{"compound": "ordered Ba₀.₂₅Sr₀.₇₅TiO₃", "space_group": "I4mm", "system": "(102)-oriented surface", "method": "ML-r2SCAN", "specific surface energy [J/m²]": 1.2}
{"compound": "La₃Ge₄Sn₂N₁₁", "space_group": "P4bm", "system": "(110)-oriented surface", "method": "ML-r2SCAN", "specific surface energy [J/m²]": 1.5}
{"compound": "MgY₂N", "space_group": "Fmmm", "system": "(311)-oriented surface", "method": "ML-r2SCAN", "specific surface energy [J/m²]": 1.0}
{"compound": "TaCaSr₂O₆", "space_group": "P2₁/c", "system": "(110)-oriented surface", "method": "ML-r2SCAN", "specific surface energy [J/m²]": 0.8}
{"compound": "Fe₇In₄Al₄Mg₇", "space_group": "P2", "system": "(010)-oriented surface", "method": "ML-r2SCAN", "specific surface energy [J/m²]": 1.1}
{"compound": "HfBa₄Te", "space_group": "R3̄m", "system": "(011̄2)-oriented surface", "method": "ML-r2SCAN", "specific surface energy [J/m²]": 0.3}
{"compound": "Sc₃NCl₄", "space_group": "Pnma", "system": "(001)-oriented surface", "method": "ML-r2SCAN", "specific surface energy [J/m²]": 0.1}
{"compound": "MgRh₅Ca₃", "space_group": "P3̄m1", "system": "(101̄0)-oriented surface", "method": "ML-r2SCAN", "specific surface energy [J/m²]": 1.3}
{"compound": "Mg₃SiO₅", "space_group": "P4/ncc", "system": "(111)-oriented surface", "method": "ML-r²SCAN+rVV10", "specific surface energy [J/m²]": 1.7}
{"compound": "CuTlPS₃", "space_group": "P2₁/c", "system": "(111̄)-oriented surface", "method": "ML-r2SCAN", "specific surface energy [J/m²]": 0.2}
{"compound": "AlLa₃Ge₂", "space_group": "P312", "system": "(111̄)-oriented surface", "method": "ML-r2SCAN", "specific surface energy [J/m²]": 0.9}
{"compound": "Ag₃Si₂Bi₄", "space_group": "C2/c", "system": "(100)-oriented surface", "method": "ML-r²SCAN+rVV10", "specific surface energy [J/m²]": 0.5}
{"compound": "AcSiSe₃", "space_group": "P2₁/c", "system": "(101̄)-oriented surface", "method": "ML-r²SCAN+rVV10", "specific surface energy [J/m²]": 0.5}
{"compound": "Bi₄Pd₃Rh₂", "space_group": "Cmcm", "system": "(010)-oriented surface", "method": "ML-r²SCAN+rVV10", "specific surface energy [J/m²]": 0.9}
{"compound": "IrV", "space_group": "Cmmm", "system": "(100)-oriented surface", "method": "ML-r2SCAN", "specific surface energy [J/m²]": 3.0}
{"compound": "Mg₆H₅O₄N₃", "space_group": "P1̄", "system": "(101)-oriented surface", "method": "ML-r²SCAN+rVV10", "specific surface energy [J/m²]": 0.7}
{"compound": "Ga₂PbInFe₃", "space_group": "R3̄m", "system": "(101̄7)-oriented surface", "method": "ML-r²SCAN+rVV10", "specific surface energy [J/m²]": 1.2}
{"compound": "Pt5Zr2B13", "space_group": "Pm", "system": "(100) surface", "method": "ML-r2SCAN", "specific surface energy [J/m²]": 1.7}
{"compound": "Sc₅SbSr₅", "space_group": "Cm", "system": "(131)-oriented surface", "method": "ML-r2SCAN", "specific surface energy [J/m²]": 0.6}
{"compound": "HfO2", "space_group": "Fdd2", "system": "(010) surface", "method": "ML-r2SCAN", "specific surface energy [J/m²]": 1.5}
{"compound": "Ni₄Mg₃Sb₂O₁₂", "space_group": "C2/c", "system": "(201̄)-oriented surface", "method": "ML-r²SCAN+U", "specific surface energy [J/m²]": 1.4}
{"compound": "calcium dioxide", "space_group": "C2/c", "system": "(101̄)-oriented surface", "method": "ML-r²SCAN+rVV10", "specific surface energy [J/m²]": 0.8}
{"compound": "MgCaSrAsP", "space_group": "Cmc2₁", "system": "(110)-oriented surface", "method": "ML-r²SCAN+rVV10", "specific surface energy [J/m²]": 0.9}
{"compound": "Tl3US4", "space_group": "Cmmm", "system": "(100) surface", "method": "ML-r²SCAN+rVV10", "specific surface energy [J/m²]": 0.3}